Machine-learning estimates, not calculations

We ran estimated HSE06 on the nearest-neighbour pair of a single O interstitial and the Ca_Zn substitutional defect in crystalline InGaZnO4, with Ga and Zn ordered in rows (remark: shallow levels aren't counted) and found that its 0/-2 charge-state transition energy above the VBM is 2.59 eV.
When the Al_B substitutional defect and one Cl atom in an interstitial position on neighbouring sites in h-BN in P63/mmc is calculated with ML-HSE06 (remark: shallow levels aren't counted), the location of ε(+1/-1) above the valence band edge is 3.24 eV.
When Pd_i [0] in orthorhombic YF3 is calculated with ML-estimated r2SCAN, the diffusion barrier is 0.72 eV.
When the Sn_Si-V_Si pair in NiSi (orthorhombic) is calculated with ML-predicted r2SCAN, the migration energy is 1.83 eV.
We ran estimated HSE06 on the nearest-neighbour configuration of an interstitial F atom and Cl at an interstitial site in cubic InP in F-43m (remark: shallow levels aren't counted) and found that its transition level above valence band (0/-2) is 1.22 eV.
We ran ML-predicted HSE06 on Li occupying one Hf site as a nearest neighbour of an interstitial F atom in polar orthorhombic HfO2 (remark: shallow levels aren't counted) and found that its 0/-1 transition level relative to the CBM (downward) is 4.82 eV.
When the nearest-neighbour pair of the Fe-on-Hf substitution and Ga occupying one Si site in hafnon (HfSiO4) is calculated with surrogate HSE06, the stabilization energy of the pair in Fe_Hf(0) + Ga_Si(-1) → Fe_Hf–Ga_Si(-1) is 0.35 eV.
When the nearest-neighbour configuration of the H interstitial and interstitial W in bulk 2H-WSe2 is calculated with estimated HSE06, the binding energy of the complex formed via H_i(+1) + W_i(+2) → H_i–W_i(+3) is -0.64 eV.
We ran ML-HSE06 on Zn at an Y site beside N on the O site in cubic Y2O3 in Ia-3 and found that its charge-neutral pair binding energy is 1.87 eV.
We ran ML-estimated HSE06 on a nearest-neighbor pair of P at an O site and K at a Hf site in Hf0.5Zr0.5O2 in hafnia's polar orthorhombic form, with Hf and Zr in alternate (001) planes and found that its stabilization energy of the pair in K_Hf(-3) + P_O(+3) → K_Hf–P_O(0) is 2.66 eV.
When Hf migration by the interstitial mechanism in InGaAs2 in P-4m2 (ordered zinc-blende, charge +2) is calculated with estimated r2SCAN, the activation energy for migration is 1.15 eV.
We ran surrogate r2SCAN on Mn atom at an interstitial site with charge 0 in quartz-type GeO2 and found that its rate-limiting migration barrier is 0.37 eV.
When the C_O-Be_i pair in bixbyite In2O3 in Ia-3 is calculated with surrogate HSE06, the binding energy of the +6 complex is -2.37 eV.
When a complex of Ge replacing a Ga atom and S at an As site in zinc-blende GaAs is calculated with ML-predicted HSE06, the binding energy for E_F pinned at the conduction band's bottom is 0.26 eV.
We ran surrogate HSE06 on Pd on Si's site next to interstitial Cu in silicon and found that its binding energy associated with Pd_Si(0) + Cu_i(+1) → Pd_Si–Cu_i(+1) is 0.5 eV.
When titanium replacing a tungsten atom paired with a Ti_W substitution in bulk 2H-WS2 is calculated with ML-HSE06, the fixed-charge binding energy (q = -2) is -0.16 eV.
When Be on Mg's site next to Li on Mg's site in MgO in Fm-3m is calculated with ML-estimated HSE06, the reaction energy gain for Be_Mg(+1) + Li_Mg(0) → Be_Mg–Li_Mg(+1) is 0.54 eV.
We ran estimated HSE06 on the nearest-neighbour pair of the Se_O substitutional defect and the Cu-on-Si substitution in α-quartz SiO2 and found that its binding energy (positive if they attract) (Cu_Si(+1) + Se_O(+2) → Cu_Si–Se_O(+3)) is 6.54 eV.
When Al replacing a Ga atom next to a Cu interstitial in β-Ga2O3 is calculated with ML-estimated HSE06, the energy released by the reaction Al_Ga(0) + Cu_i(+2) → Al_Ga–Cu_i(+2) is 0.02 eV.
We ran estimated HSE06 on interstitial W diffusion in ZrO2 in P21/c (monoclinic, charge +4) and found that its migration barrier is 2.43 eV.
We ran ML-predicted HSE06 on Ti substituting for Ga directly beside Cl at an interstitial site in hexagonal GaN and found that its charge-conserving binding energy for Ti_Ga(+1) + Cl_i(-1) → Ti_Ga–Cl_i(0) is 1.13 eV.
We ran ML-estimated HSE06 on one Mg atom in place of a host Al atom and a single La atom replacing Al side by side in wurtzite AlN and found that its complex binding energy with E_F at mid-gap is 0 eV.
When O_C with a neighbouring V_C in charge state -2 in 3C-SiC is calculated with estimated r2SCAN, the migration barrier is 4.2 eV.
When diffusing Cr interstitials [+6] in TiO2 (anatase) is calculated with surrogate HSE06, the migration enthalpy is 1.96 eV.
When interstitial Be atoms in charge state 0 in SiGe (ordered zinc-blende) is calculated with ML-predicted r2SCAN, the migration energy is 0.62 eV.
When the C_Si-Be_i complex in β-Si3N4 is calculated with surrogate HSE06, the binding energy evaluated at mid-gap is 2.53 eV.
When N in interstitial configuration, q = +3 in ZnO in P63mc (wurtzite) is calculated with ML-HSE06, the activation energy for migration is 1.42 eV.
We ran surrogate HSE06 on As_C with a neighbouring V_C with charge 0 in diamond and found that its migration barrier is 8.48 eV.
We ran ML-HSE06 on the first-neighbour pair formed by Hf substituting for Al and one P atom in place of a host O atom in α-Al2O3 in R-3c (remark: shallow levels aren't counted) and found that its thermodynamic +6/+5 level above the valence band is 0.33 eV.
When a complex of Mn in place of one La atom and a Ti_La substitution in rhombohedral LaAlO3 in R-3c is calculated with ML-HSE06 (remark: shallow levels aren't counted), the E(-1/-2) − E_VBM is 4.61 eV.
When a nearest-neighbor pair of a Be_i interstitial and a Ga_Ge substitution in germanium is calculated with ML-estimated HSE06, the binding energy, neutral complex from neutral partners is 0.89 eV.
We ran estimated HSE06 on the Ta_Zr-C_i pair in ZrSiO4 in I41/amd and found that its binding energy (positive if they attract) (between neutral defects) is 1.78 eV.